MgCd2ZnSe4 [I-42m] by ML-r2SCAN+rVV10 -> mean lattice thermal conductivity with one isotope of each element at 300 K by the Boltzmann equation in r2SCAN 5 W/(m K)
MgAuAs [F-43m] by ML-HSE06 -> predicted band gap 0.0 eV